Surrogate-model predictions

According to ML-predicted r2SCAN+rVV10, tetragonal CaO₂(001) with a tetragonal NbGa₃(101) overlayer (remark: this method failed a lab check: work of separation) has a work of separation (WoS) of 5.17 J/m2. According to ML-predicted r2SCAN+rVV10, cubic CuAu₃(100) with a tetragonal Mo₂B(001) overlayer has a work of separation (WoS) of 4.42 J/m2. According to ML-predicted r2SCAN+rVV10, cubic GaAs(110) with an orthorhombic LaAsTe(001) overlayer has a work of separation (WoS) of 0.54 J/m2. At the ML-predicted r2SCAN+rVV10 level, Ni(111) in contact with VSi-terminated V₃Si(001) (remark: this method has passed no lab check, and failed one on pairs that react) shows an interfacial cleavage energy of 4.94 J/m2.